Surrogate-model predictions

At the surrogate r2SCAN+rVV10 level, Cu3Au(111) on a rock salt-structured NbC(001) substrate (remark: this method has passed no lab check, and failed one on pairs that react) shows a W_sep of 2.14 J m⁻². At the surrogate r2SCAN+rVV10 level, P-3m1 Ta2C(0001) on I41/a CaWO4(101) (remark: this method failed a lab check: work of separation) shows a W_sep of 1.14 J m⁻². At the surrogate r2SCAN+rVV10 level, Fm-3m KBr(110) deposited on Pbam Bi2Al4O9(010) shows a W_sep of 0.31 J m⁻². At the surrogate r2SCAN+rVV10 level, Pd(111) on a FeSi-structured CoSi(110) substrate (remark: this method has passed no lab check, and failed one on pairs that react) shows a W_sep of 3.9 J m⁻². At the surrogate r2SCAN+rVV10 level, P6_3/mmc C(0001) deposited on Fddd TiSi2(001) shows a W_sep of 0.36 J m⁻². According to surrogate r2SCAN+rVV10, I4_1/amd Zr9S2(001) deposited on Fm-3m Pd(100) has a W_sep of 5.08 J m⁻². At the surrogate r2SCAN+rVV10 level, Pnma PtSi(011) on I4/mcm TiSb2(101) shows a W_sep of 1.65 J m⁻². At the surrogate r2SCAN+rVV10 level, P6_3/mmc Pt2Si3(0001) deposited on P6_3/mmc Hf(0001) shows a W_sep of 3.98 J m⁻². According to surrogate r2SCAN+rVV10, P4/nmm ZrS(001) on Pnma HfSi(110) has a W_sep of 1.3 J m⁻². At the surrogate r2SCAN+rVV10 level, La(111) on BN(0001) (layered boron nitride structure) (remark: this method failed its lab check) shows a W_sep of 0.33 J m⁻². At the surrogate r2SCAN+rVV10 level, Pm-3m NdHg(100) deposited on Fm-3m ZrN(100) shows a W_sep of 1.92 J m⁻². At the surrogate r2SCAN+rVV10 level, P6_3/mcm Zr5Ge3(10-10) deposited on Pnma SrZrO3(001) (remark: this method failed a lab check: work of separation) shows a W_sep of 2.44 J m⁻². According to surrogate r2SCAN+rVV10, P4/mmm Sr2Nb5O9(001) deposited on P6_3/mmc MnBi(10-10) has a W_sep of 0.86 J m⁻². At the surrogate r2SCAN+rVV10 level, C2/m Ga4GeO8(001) on P4/nmm PrOI(001) shows a W_sep of 0.33 J m⁻². According to surrogate r2SCAN+rVV10, Pm-3m LuPd(110) on P4/mcc TaTe4(100) has a W_sep of 1.55 J m⁻². According to surrogate r2SCAN+rVV10, P6_3/mmc CuS(0001) deposited on Cmcm SrSn(010) has a W_sep of 1.59 J m⁻².